# Neural-network predictions for known or invented materials (not simulated directly)

Task: estimate the ML-r2SCAN+rVV10 result for monolayer Bi2Se3 on Co(0001).
Answer: unrelaxed work of separation 1.94 J/m²

Q: What does ML-r2SCAN+rVV10 give for ML InSe supported on W(110)?
A: The unrelaxed work of separation is 4.24 J/m².

Q: What does ML-r2SCAN+rVV10 give for ML SnO supported on Au(110)?
A: The unrelaxed work of separation is 1.25 J/m².

Task: estimate the ML-r2SCAN+rVV10 result for ML GeS supported on Zn(10-10).
Answer: unrelaxed work of separation 0.52 J/m²

Q: What does ML-r2SCAN+rVV10 give for ML HfS2 supported on Cu3Au(111)?
A: The unrelaxed work of separation is 0.80 J/m².

Task: estimate the ML-r2SCAN+rVV10 result for ML GeSe supported on RuAl(110).
Answer: unrelaxed work of separation 3.11 J/m²

Task: estimate the ML-r2SCAN+rVV10 result for ML BiOCl supported on Bi(0001).
Answer: unrelaxed work of separation 0.26 J/m²

Task: estimate the ML-r2SCAN+rVV10 result for ML WSSe (Se side down) supported on HfSiS.
Answer: unrelaxed work of separation 0.30 J/m²